Estimated by a model fitted to DFT

Q: What does ML-estimated r2SCAN give for Sn_C with a neighbouring V_C carrying total charge 0 in SiC [P63mc] (4H)?
A: The long-range migration barrier is 4.77 eV.

Task: estimate the ML-HSE06 result for a complex of Fe in place of one Zr atom and a F_i interstitial in monoclinic ZrO2 [P21/c].
Answer: equilibrium binding energy at the conduction band's bottom -0.14 eV

Task: estimate the ML-predicted HSE06 result for N on Ge's site next to interstitial Be in SiGe, ordered as zinc blende (the real alloy is random).
Answer: binding energy (positive if they attract) (between neutral defects) 1.46 eV

Task: estimate the surrogate HSE06 result for a nickel interstitial beside a nitrogen atom occupying an oxygen site in HfO2 [Pca21] (remark: shallow levels aren't counted).
Answer: ε(0/-1) measured down from the conduction band edge 2.53 eV

Q: What does surrogate HSE06 give for the In_Al substitutional defect adjacent to a single Ca atom replacing Al in wurtzite AlN (remark: shallow levels aren't counted)?
A: The transition level above valence band (0/-1) is 1.08 eV.

Q: What does estimated HSE06 give for B on Si's site next to Te on O's site in α-quartz SiO2 (remark: shallow levels aren't counted)?
A: The ε(+1/0) above the valence band maximum is 2.67 eV.

Q: What does surrogate HSE06 give for the Zr_Si-K_i pair in β-Si3N4?
A: The binding energy (positive if they attract) (Zr_Si(-2) + K_i(+1) → Zr_Si–K_i(-1)) is 1.98 eV.

Q: What does ML-estimated HSE06 give for the Mg_Zr-Se_O complex in zircon, ZrSiO4 (remark: shallow levels aren't counted)?
A: The +1/0 level below the conduction band minimum is 5.17 eV.

Task: estimate the ML-estimated HSE06 result for Re substituting for Ti beside Ca in place of one Ti atom in rutile TiO2.
Answer: fixed-charge binding energy (q = -1) 0.23 eV

Q: What does surrogate r2SCAN give for diffusing Pt interstitials carrying total charge +2 in ZnS [F-43m] (zinc-blende)?
A: The activation energy for migration is 0.79 eV.

Q: What does surrogate HSE06 give for Li on the Al sublattice in the first coordination shell of the B-on-Al substitution in θ-Al2O3 (remark: shallow levels aren't counted)?
A: The ε(0/-1) above the valence band maximum is 1.2 eV.

Q: What does ML-HSE06 give for a nearest-neighbor pair of interstitial Mn and Te replacing an O atom in sinoite (Si2N2O)?
A: The reaction energy gain for Te_O(0) + Mn_i(+1) → Te_O–Mn_i(+1) is 0.83 eV.